The following values are all machine-learning estimates of the named functional's results, rather than calculations or measurements. Some random noise has been added.

The table lists the ML-predicted r2SCAN interfacial segregation energy for an interstitial Mo atom at the junction of Sc and Si(001) (remark: an idealized interface) as -2.3 eV.
Turning to the Tl(0001)-on-CrB-type NbB(111) interface carrying Cl at a dose of 9.7e14 cm^-2 (remark: this method has passed no lab check, and failed one on pairs that react), the ML-predicted r2SCAN+rVV10 relaxed film-substrate work of separation amounts to 0.59 J/m2.
The entry for a layer of Co(0001) on a substrate of wolframite-type MgWO4(010) with 0.38 ML of Cl sandwiched between them (remark: this method failed a lab check: a work of adhesion's change between two substrates) records the ML-predicted r2SCAN+rVV10 work of adhesion (energy per area to part the interface into relaxed surfaces, leaving the impurity where the energy is lower) as 0.47 J/m2.
This section concerns In occupying one Si site sitting between the Al film and the Si(111) surface (remark: an idealized interface), whose dopant segregation energy (positive if the dopant prefers the semiconductor interior to every interface site) in ML-predicted r2SCAN is about -1.4 eV.
Density functional theory with ML-predicted r2SCAN puts the bulk-to-interface transfer energy (dopant energy at the best interface site minus that in the semiconductor) for Be on the Si sublattice at the interface of Si(111) with an overlayer of ZrGe (remark: an idealized interface) at -2.46 eV.
According to ML-predicted r2SCAN+rVV10, the interfacial work of separation (both surfaces relaxed, impurity retained by the one that binds it more strongly) for a layer of Sb(0001) on a substrate of Re-ended ReB2(0001) (rhenium diboride structure) with C at an areal density of 6.0 nm^-2 sandwiched between them (remark: this method has passed no lab check, and failed one on pairs that react) equals 1.08 J/m².
Density functional theory with ML-predicted r2SCAN+rVV10 puts the relaxed separation work (lower of the values for leaving the impurity on the film or on the substrate) for an interface holding 1.4e15 H atoms per square centimetre between TiN(001) and C-ended W2C(110) (ζ-Fe2N structure) (remark: this method has passed no lab check, and failed one on pairs that react) at 0.83 J/m².
For the relaxed interfacial work of separation for the Au(111)/lithium niobate-type LiTaO3(10-10) boundary decorated with 12.8 C atoms per square nanometre (remark: this method failed a lab check: a work of adhesion's change between two substrates), the ML-predicted r2SCAN+rVV10 value is 0.4 J/m2.
If you need the pair binding strength (energy by which the neutral pair lies below its separate neutral constituents) for a single O interstitial and a single Cu interstitial on neighbouring sites in BAs (F-43m), ML-predicted HSE06 gives about 0.6 eV.
